These notes report only estimates from a machine-learned model of what the named methods would give, not calculations or measurements. Some random noise has been added.

If ML-HSE06 is used for B at a site normally held by Ge as a nearest neighbour of the Ru interstitial in Ge, the resulting pair binding strength (energy by which the neutral pair lies below its separate neutral constituents) is 1.3 eV.
The table lists the ML-HSE06 binding energy (cost of moving the two defects far apart, all species neutral) for Ge (Fd-3m) containing one Ru atom in an interstitial position and the Mo interstitial as nearest neighbours as 1.3 eV.
Here the neutral-pair binding energy (positive when the pair is more stable than its separate neutral parts) for the 1NN complex of Ge occupying one Si site with a single W interstitial in Si is given by ML-HSE06 as -0.1 eV.
We report the ML-HSE06 neutral-state binding energy for the 1NN complex of one Cr atom in an interstitial position with the Co_Ge substitutional defect in SiGe, ordered as zinc blende (the real alloy is random) as 2.1 eV.
